Machine-learning estimates for materials that may not exist (not simulated directly)

With ML-DFT-r2SCAN, we obtain for the neutral O vacancy (V_O) in rhombohedral Ca2HfTiO6 (space group R3) a change in net magnetic moment per vacancy of 0.003 μ_B.
Calculations on the neutral S vacancy (Vac_S) in orthorhombic Cs2LiVS4 (space group Fddd) with ML-r2SCAN+rVV10 yield a change in net magnetic moment per vacancy of 0.002 μ_B.
Calculations on the neutral O vacancy (V_O) in orthorhombic CdY4Hf(AsO4)6 (space group Imm2) with ML-DFT-r2SCAN yield a change in net magnetic moment per vacancy of 0.000 μ_B.
With ML-DFT-r2SCAN, we obtain for a neutral Cr vacancy in Cr3Pd13 (space group Amm2) a change in net magnetic moment per vacancy of 3.313 μ_B.
With ML-r2SCAN+rVV10, we obtain for the neutral Bi vacancy (V_Bi) in rhombohedral Bi2AsTe (space group R-3m) a change in net magnetic moment per vacancy of 0.001 μ_B.
With ML-DFT-r2SCAN, we obtain for a neutral O vacancy in Na2BeCO4 (space group Pca21) a change in net magnetic moment per vacancy of 0.002 μ_B.
Calculations on the neutral Sr vacancy (V_Sr) in monoclinic strontium tellurate (space group P21/c) with ML-DFT-r2SCAN yield a change in net magnetic moment per vacancy of 1.100 μ_B.
With ML-r2SCAN+rVV10, we obtain for the neutral Se vacancy (V_Se) in monoclinic AgBeGaSe3 (space group Cm) a change in net magnetic moment per vacancy of 0.002 μ_B.
Calculations on the neutral O vacancy (V_O) in xonotlite (Ca6Si6O17(OH)2) (space group P-1) with ML-DFT-r2SCAN yield a change in net magnetic moment per vacancy of 0.000 μ_B.
Calculations on the neutral Ga vacancy (V_Ga) in monoclinic Sc8GaC4 (space group C2/m) with ML-DFT-r2SCAN yield a change in net magnetic moment per vacancy of -0.006 μ_B.
Calculations on the neutral N vacancy (V_N) in rhombohedral BaZrN2 (space group R-3m) with ML-DFT-r2SCAN yield a change in net magnetic moment per vacancy of 0.002 μ_B.
With ML-r2SCAN+rVV10, we obtain for the neutral Ba vacancy (V_Ba) in tetragonal barium triselenide (space group P-421m) a change in net magnetic moment per vacancy of 0.000 μ_B.
With ML-DFT-r2SCAN, we obtain for the neutral N vacancy (V_N) in hexagonal La4WN3 (space group P63/mmc) a change in net magnetic moment per vacancy of 0.002 μ_B.
Calculations on the neutral Se vacancy (V_Se) in trigonal AgBe2GaSe4 (space group P-3m1) with ML-DFT-HSE06 yield a change in net magnetic moment per vacancy of 0.002 μ_B.
With ML-DFT-r2SCAN, we obtain for a neutral O vacancy in La2Ir2O7 (space group Pnnm) a change in net magnetic moment per vacancy of 0.017 μ_B.
Calculations on the neutral Li vacancy (V_Li) in orthorhombic BaYLiS3 (space group Cmcm) with ML-DFT-r2SCAN yield a change in net magnetic moment per vacancy of 0.124 μ_B.
Calculations on a neutral N vacancy in Gd3Ni2Sn2N3 (space group I4/mmm) with ML-DFT-r2SCAN yield a change in net magnetic moment per vacancy of 0.191 μ_B.
With ML-DFT-r2SCAN, we obtain for the neutral Se vacancy (V_Se) in monoclinic NaNdPdSe3 (space group C2/m) (remark: 4f moments left out) a change in net magnetic moment per vacancy of 0.002 μ_B.
With ML-DFT-r2SCAN, we obtain for the neutral Zn vacancy (V_Zn) in cubic Sc6Rh7Zn16 (space group Fm-3m) a change in net magnetic moment per vacancy of -0.001 μ_B.
With ML-r2SCAN+rVV10, we obtain for the neutral Se vacancy (V_Se) in monoclinic K2Bi4Se7 (space group P21/m) a change in net magnetic moment per vacancy of 0.000 μ_B.
With ML-DFT-r2SCAN, we obtain for the neutral S vacancy (V_S) in tetragonal Ag2FeSnS4 (space group I-4) a change in net magnetic moment per vacancy of 0.004 μ_B.
Calculations on the neutral S vacancy (V_S) in monoclinic KYbSiS4 (space group P21) with ML-DFT-r2SCAN yield a change in net magnetic moment per vacancy of 0.012 μ_B.
Calculations on the neutral Fe vacancy (V_Fe) in rhombohedral Fe7Co8Ge5 (space group R3m) with ML-DFT-r2SCAN yield a change in net magnetic moment per vacancy of -2.948 μ_B.
Calculations on the neutral S vacancy (V_S) in trigonal Mg4Be2Sb2S3 (space group P-3m1) with ML-r2SCAN+rVV10 yield a change in net magnetic moment per vacancy of -0.001 μ_B.
Calculations on the neutral S vacancy (V_S) in monoclinic Bi3InS6 (space group P21/m) with ML-HSE06+D3 yield a change in net magnetic moment per vacancy of -0.002 μ_B.
Calculations on the neutral Te vacancy (V_Te) in tetragonal Sb2TeS4 (space group I4/m) with ML-r2SCAN+rVV10 yield a change in net magnetic moment per vacancy of -0.001 μ_B.
With ML-HSE06+D3, we obtain for the neutral S vacancy (V_S) in trigonal GaAlS3 (space group P31c) a change in net magnetic moment per vacancy of 0.001 μ_B.
Calculations on the neutral Ga vacancy (V_Ga) in orthorhombic Mg2GaN (space group Cmcm) with ML-DFT-r2SCAN yield a change in net magnetic moment per vacancy of -0.001 μ_B.
Calculations on a neutral Ag vacancy in Ag2KGaSe4 (space group Pmn21) with ML-DFT-r2SCAN yield a change in net magnetic moment per vacancy of 0.000 μ_B.
With ML-r2SCAN+rVV10, we obtain for the neutral Ag vacancy (V_Ag) in monoclinic AgZnInSe3 (space group Cm) a change in net magnetic moment per vacancy of 0.001 μ_B.
Calculations on the neutral O vacancy (V_O) in tetragonal BaSrHf2O6 (space group P4/mmm) with ML-DFT-r2SCAN yield a change in net magnetic moment per vacancy of 0.000 μ_B.
With ML-DFT-r2SCAN, we obtain for the neutral Rh vacancy (V_Rh) in tetragonal RhPt2 (space group I4/mmm) a change in net magnetic moment per vacancy of -1.486 μ_B.